## In0.5625Al0.1875Ga0.25As/In0.5Al0.5As0.3125P0.6875 on GaAs(001)
ML-HSE06+SOC results
remark: this method failed a lab check
CBO (In0.5Al0.5As0.3125P0.6875 relative to In0.5625Al0.1875Ga0.25As): 0.5 eV

## In0.0625Al0.9375As0.25Sb0.75/ZnS0.125Te0.875 on InAs(001)
ML-HSE06+SOC results
remark: this method failed a lab check
CBO (ZnS0.125Te0.875 relative to In0.0625Al0.9375As0.25Sb0.75): 0.0 eV

## GaP1−xSbx (x = 0.625)/AlxGa1−xSb (x = 0.875) interface, strained to In0.375Al0.625As (001)
ML-HSE06+SOC results
remark: this method failed a lab check
CBO (Al0.875Ga0.125Sb relative to GaP0.375Sb0.625): 0.0 eV

## In0.5Ga0.5As0.25P0.75/AlxGa1−xAs (x = 0.0625) interface, strained to GaAs (001)
ML-HSE06+SOC results
remark: this method failed a lab check
CBO (Al0.0625Ga0.9375As relative to In0.5Ga0.5As0.25P0.75): 0.0 eV

## AlAs0.9375P0.0625/Zn0.625Cd0.375S on GaP0.5Sb0.5(001)
ML-HSE06+SOC results
remark: this method failed a lab check
CBO (Zn0.625Cd0.375S relative to AlAs0.9375P0.0625): -0.4 eV

## Si1−xGex (x = 0.96875)/Al0.625Ga0.375As0.75Sb0.25 interface, strained to GaAs (001)
ML-HSE06+SOC results
remark: this method failed a lab check
CBO (Al0.625Ga0.375As0.75Sb0.25 relative to Si0.03125Ge0.96875): 0.1 eV

## AlP/Al0.5Ga0.5As0.5625P0.4375 interface, strained to GaP (001)
ML-HSE06+SOC results
remark: this method failed a lab check
CBO (Al0.5Ga0.5As0.5625P0.4375 relative to AlP): 0.3 eV

## In0.5625Ga0.4375As0.6875Sb0.3125/AlAs1−xSbx (x = 0.375) interface, strained to In0.6875Ga0.3125As (001)
ML-HSE06+SOC results
remark: this method failed a lab check
CBO (AlAs0.625Sb0.375 relative to In0.5625Ga0.4375As0.6875Sb0.3125): 0.7 eV

## InxGa1−xP (x = 0.3125)/GaAs1−xPx (x = 0.1875) interface, strained to Al0.5Ga0.5As (001)
ML-HSE06+SOC results
remark: this method failed a lab check
CBO (GaAs0.8125P0.1875 relative to In0.3125Ga0.6875P): -0.2 eV

## In0.125Al0.8125Ga0.0625Sb/In0.0625Ga0.9375As0.25Sb0.75 interface, strained to InP (001)
ML-HSE06+SOC results
remark: this method failed a lab check
CBO (In0.0625Ga0.9375As0.25Sb0.75 relative to In0.125Al0.8125Ga0.0625Sb): -0.2 eV

## In0.375Ga0.625As0.25P0.75/Al0.1875Ga0.8125As0.25Sb0.75 on Al0.25Ga0.75P(001)
ML-HSE06+SOC results
remark: this method failed a lab check
CBO (Al0.1875Ga0.8125As0.25Sb0.75 relative to In0.375Ga0.625As0.25P0.75): -0.2 eV

## In0.5Ga0.5As0.8125P0.1875/InxAl1−xAs (x = 0.8125) interface, strained to InP (001)
ML-HSE06+SOC results
remark: this method failed a lab check
CBO (In0.8125Al0.1875As relative to In0.5Ga0.5As0.8125P0.1875): 0.0 eV

## In0.75Ga0.25As0.5625P0.4375/GaAs1−xSbx (x = 0.1875) interface, strained to GaAs (001)
ML-HSE06+SOC results
remark: this method failed a lab check
CBO (GaAs0.8125Sb0.1875 relative to In0.75Ga0.25As0.5625P0.4375): 0.3 eV

## ZnxMg1−xSe (x = 0.4375)/GaAs interface, strained to In0.6875Ga0.3125As (001)
ML-HSE06+SOC results
remark: this method failed a lab check
CBO (GaAs relative to Zn0.4375Mg0.5625Se): -0.6 eV

## GaAs0.6875P0.3125/ZnSe on GaAs0.75P0.25(001)
ML-HSE06+SOC results
remark: this method failed a lab check
CBO (ZnSe relative to GaAs0.6875P0.3125): -0.1 eV

## In0.25Al0.625Ga0.125N/InxAl1−xN (x = 0.0625) interface, strained to GaN (10−10)
ML-HSE06+SOC results
remark: this method failed a lab check
CBO (In0.0625Al0.9375N relative to In0.25Al0.625Ga0.125N): 0.9 eV

## In0.0625Al0.3125Ga0.625Sb/InAs interface, strained to InP (001)
ML-HSE06+SOC results
remark: this method failed a lab check
CBO (InAs relative to In0.0625Al0.3125Ga0.625Sb): -1.1 eV

## Ge/InxGa1−xP (x = 0.375) interface, strained to GaAs (001)
ML-HSE06+SOC results
remark: this method failed a lab check
CBO (In0.375Ga0.625P relative to Ge): 0.2 eV

## ZnxCd1−xSe (x = 0.5625)/InP interface, strained to GaSb (001)
ML-HSE06+SOC results
remark: this method failed a lab check
CBO (InP relative to Zn0.5625Cd0.4375Se): -0.1 eV

## In0.625Ga0.375As0.6875P0.3125/In0.125Ga0.875As0.25Sb0.75 interface, strained to GaSb (001)
ML-HSE06+SOC results
remark: this method failed a lab check
CBO (In0.125Ga0.875As0.25Sb0.75 relative to In0.625Ga0.375As0.6875P0.3125): 0.4 eV

## In0.875Ga0.125As/In0.4375Al0.1875Ga0.375As0.75Sb0.25 on InAs0.5P0.5(001)
ML-HSE06+SOC results
remark: this method failed a lab check
CBO (In0.4375Al0.1875Ga0.375As0.75Sb0.25 relative to In0.875Ga0.125As): 0.4 eV

## InxGa1−xAs (x = 0.375)/In0.1875Al0.0625Ga0.75As0.375Sb0.625 interface, strained to InP (110)
ML-HSE06+SOC results
remark: this method failed a lab check
CBO (In0.1875Al0.0625Ga0.75As0.375Sb0.625 relative to In0.375Ga0.625As): 0.6 eV

## Hg0.375Cd0.625Te/CdS0.25Te0.75 on GaSb(001)
ML-HSE06+SOC results
remark: this method failed a lab check
CBO (CdS0.25Te0.75 relative to Hg0.375Cd0.625Te): 0.2 eV

## GaSb/Al0.8125Ga0.1875As0.125Sb0.875 interface, strained to InAs (110)
ML-HSE06+SOC results
remark: this method failed a lab check
CBO (Al0.8125Ga0.1875As0.125Sb0.875 relative to GaSb): 0.3 eV

## MgSe0.9375Te0.0625/Hg0.125Cd0.875S0.4375Se0.5625 on ZnSe0.3125Te0.6875(001)
ML-HSE06+SOC results
remark: this method failed a lab check
CBO (Hg0.125Cd0.875S0.4375Se0.5625 relative to MgSe0.9375Te0.0625): -1.4 eV

## Si1−xGex (x = 0.65625)/Si1−xGex (x = 0.21875) interface, strained to Si (001)
ML-HSE06+SOC results
remark: this method failed a lab check
CBO (Si0.78125Ge0.21875 relative to Si0.34375Ge0.65625): -0.2 eV

## Al0.8125Ga0.1875As0.875P0.125/AlAs on Si0.5Ge0.5(001)
ML-HSE06+SOC results
remark: this method failed a lab check
CBO (AlAs relative to Al0.8125Ga0.1875As0.875P0.125): 0.0 eV

## CdTe/CdS0.125Se0.125Te0.75 interface, strained to MgSe0.1875Te0.8125 (110)
ML-HSE06+SOC results
remark: this method failed a lab check
CBO (CdS0.125Se0.125Te0.75 relative to CdTe): -0.4 eV

## Si1−xGex (x = 0.40625)/Si interface, strained to GaAs (001)
ML-HSE06+SOC results
remark: this method failed a lab check
CBO (Si relative to Si0.59375Ge0.40625): -0.3 eV

## Al0.125Ga0.875As0.875P0.125/Zn0.8125Mg0.1875S0.25Se0.75 interface, strained to In0.625Al0.375As (001)
ML-HSE06+SOC results
remark: this method failed a lab check
CBO (Zn0.8125Mg0.1875S0.25Se0.75 relative to Al0.125Ga0.875As0.875P0.125): 0.3 eV

## InAs1−xPx (x = 0.375)/AlAs interface, strained to InAs (110)
ML-HSE06+SOC results
remark: this method failed a lab check
CBO (AlAs relative to InAs0.625P0.375): 0.7 eV

## InxAl1−xP (x = 0.8125)/GaAs interface, strained to GaAs (110)
ML-HSE06+SOC results
remark: this method failed a lab check
CBO (GaAs relative to In0.8125Al0.1875P): -0.1 eV